| crystal | symmetry | functional | degree of spin polarization of the current [%] |
|---|---|---|---|
| Mn4Sr3O12 | P-3m1, #164 | ML-r2SCAN+U | 55 |
| Gd2Sc3TiGeC3 | P63/mmc | ML-DFT-r2SCAN | 16 |
| PtNi3Ir2 | Cmcm | ML-DFT-r2SCAN | 0 |
| Ti5Mo3 | C2/m | ML-DFT-r2SCAN | 8 |
| Al2MoTi | Immm, #71 | ML-DFT-r2SCAN | 0 |
| CrNaRb2Se4 | Fddd, #70 | ML-r2SCAN+rVV10 | 100 |
| TaSi5Ir4Pd2 | I4/mmm, #139 | ML-DFT-r2SCAN | 2 |
| Mg5RuCu4 | P4/mmm | ML-DFT-r2SCAN | 16 |
| VCo3Zn | Cm | ML-DFT-r2SCAN | 38 |
| SnCu2Sc8 | C2/m, #12 | ML-DFT-r2SCAN | 2 |
| MnHf6Ge4 | P-6m2 | ML-DFT-r2SCAN | 11 |
| AlNi12Pd3 | P4/mmm | ML-DFT-r2SCAN | 48 |
| Mn4Rb3F12 | Im-3m, #229 | ML-r2SCAN+U | 100 |
| Fe8Te2B3 | Pmmn, #59 | ML-DFT-r2SCAN | 45 |
| NbV3S8 | P-6m2 | ML-r2SCAN+rVV10 | 13 |
| PtPd2Ni | P4/mmm, #123 | ML-DFT-r2SCAN | 17 |
| Y8PdCu2 | C2/m | ML-DFT-r2SCAN | 7 |
| Mn14MgZn3 | R3m, #160 | ML-DFT-r2SCAN | 19 |
| CoRhS4 | P21/c | ML-DFT-r2SCAN | 96 |
| LiSi3B3Ru3W3 | Cmc21 | ML-DFT-r2SCAN | 3 |
| Co6NbMo5 | I4cm, #108 | ML-DFT-r2SCAN | 0 |
| Pt9Mn2Zr | P4/mmm, #123 | ML-DFT-r2SCAN | 9 |
| Ir8Y3B6 | Fmmm, #69 | ML-DFT-r2SCAN | 9 |
| Ru4Ca4I11 | Pm, #6 | ML-DFT-r2SCAN | -67 |
| YMnCo4 | F-43m | ML-DFT-r2SCAN | 31 |
| Pt6Cu2Fe | P4_2/mnm, #136 | ML-DFT-r2SCAN | 32 |
| BaCo4Sc | F-43m, #216 | ML-DFT-r2SCAN | 23 |
| Co3Yb | R-3m, #166 | ML-DFT-r2SCAN | 68 |
| Fe8Nb3V | P3m1, #156 | ML-DFT-r2SCAN | -8 |
| MgNi4Si2 | I4/mcm | ML-DFT-r2SCAN | 17 |
| LaMn4V5 | P4/mmm, #123 | ML-DFT-r2SCAN | 23 |
| AlRu3Sc2 | R-3m, #166 | ML-DFT-r2SCAN | 1 |